# Machine-learning estimates for possibly hypothetical materials (not simulated directly)

Task: estimate the ML model of a learned potential result for amorphous AlScSrO$_{x}$N$_{y}$ (Al:Sc:Sr = 86:7:7, O:N = 67:33).
Answer: specific mass 3.20 g/cm3